Estimates for ideal, clean interfaces

compound, functional, remark, work of separation [J m⁻²]
F4̄3m InSb(111)A with a R3̄m MgB₉N(0001) overlayer, ML-predicted r²SCAN+rVV10, -, 1
interface between Ce(001) and OsB₂(110), ML-predicted r²SCAN+rVV10, "this method has passed no lab check, and failed one on pairs that react", 3.9
Pm3̄m SrTl(100) with a P6/mmm MgB₂(101̄0) overlayer, ML-predicted r²SCAN+rVV10, -, 2
R3̄m RbSmSe₂(101̄4) with a Cmcm CrB(021) overlayer, ML-predicted r²SCAN+rVV10, this method failed a lab check: work of separation, 1.9
Pm3̄m SmRh(100) with a Pm3̄m TiTc(110) overlayer, ML-predicted r²SCAN+rVV10, -, 4.3
Fm-3m Cu(100) on R-3m TlSbTe2(11-20), ML-predicted r²SCAN+rVV10, this method failed a lab check: work of separation, 1.3
Pm-3m NdCd(110) on P63/m Nb3S4(10-10), ML-predicted r²SCAN+rVV10, -, 1.9
Fm-3m TbAs(100) on Fm-3m ThGe(100), ML-predicted r²SCAN+rVV10, -, 1.8
Cmcm YGe(111) with a Fm3̄m Al(100) overlayer, ML-predicted r²SCAN+rVV10, -, 1.8
I4̄2d CuGaSe₂(101) with a P2₁/m Ta₂Se₃(101̄) overlayer, ML-predicted r²SCAN+rVV10, this method failed a lab check: work of separation, 0.3
Pm3̄n V₃Sb(110) with a Cmcm SrSn(010) overlayer, ML-predicted r²SCAN+rVV10, -, 1.9
interface between Pb(001) and ZrC(110), ML-predicted r²SCAN+rVV10, "this method has passed no lab check, and failed one on pairs that react", 2.1
P6₃/mmc Zr(0001) with a P6₃/mcm Y₅Ge₃(101̄0) overlayer, ML-predicted r²SCAN+rVV10, -, 2.9
P6/mmm TiB2(0001) on I4/mcm Ta2Si(211), ML-predicted r²SCAN+rVV10, -, 5
P6₃mc AlN(101̄0) with a Fmmm Cs₂P₃(001) overlayer, ML-predicted r²SCAN+rVV10, -, 0.4
P6₃/mmc BaAgP(0001) with a Fm3̄m HfB₁₂(111) overlayer, ML-predicted r²SCAN+rVV10, this method failed a lab check: work of separation, 1.3
interface between TiN(001) and Sn-ended Ti₂SnC(0001), ML-predicted r²SCAN+rVV10, "this method has passed no lab check, and failed one on pairs that react", 1.5
I4₁/amd Mo₂N(100) with a P3̄m1 Ni₂In₃(101̄0) overlayer, ML-predicted r²SCAN+rVV10, -, 2.6
Fm-3m Ag(100) on P6/mmm CoSn(10-10), ML-predicted r²SCAN+rVV10, -, 2.1
Fm3̄m Cu(100) with an I4/mmm VNi₃(112) overlayer, ML-predicted r²SCAN+rVV10, -, 3.9
P6₃/mmc V₂AlC(101̄0) with a Pnma NiGe(101) overlayer, ML-predicted r²SCAN+rVV10, -, 2.3
Pm-3m TlBr(110) on Pnnm InS(010), ML-predicted r²SCAN+rVV10, -, 0.5
Pm3̄m LuMg(100) with a P2₁3 RhSi(100) overlayer, ML-predicted r²SCAN+rVV10, -, 3.2
P41212 Ti5Si4(001) on P4/mmm FePd(001), ML-predicted r²SCAN+rVV10, -, 4.6
Fm3̄m Tl₂PtCl₆(111) with a P6₃/mmc SrIn₂P₂(0001) overlayer, ML-predicted r²SCAN+rVV10, -, 1.1
Pm-3n Nb3Ge(110) on Fm-3m NiSi2(110), ML-predicted r²SCAN+rVV10, -, 4
R3̄m KBiS₂(101̄4) with a F4̄3m TbNiSb(110) overlayer, ML-predicted r²SCAN+rVV10, -, 1.1
Cmcm Pd3S(001) on F-43m ThNiSn(110), ML-predicted r²SCAN+rVV10, this method failed a lab check: work of separation, 3.1
P4/nmm SnO(001) with an I4₁/a BaWO₄(112) overlayer, ML-predicted r²SCAN+rVV10, -, 0.4
Pnma MoO3(100) on I-42d ZnSiAs2(110), ML-predicted r²SCAN+rVV10, -, 0.7
I4/mmm Ca4As2O(001) on I4/mmm Ca4Sb2O(001), ML-predicted r²SCAN+rVV10, -, 1.3
I4/mmm Gd₂BiO₂(001) with a P4̄2₁c Pd₄Se(110) overlayer, ML-predicted r²SCAN+rVV10, -, 3.3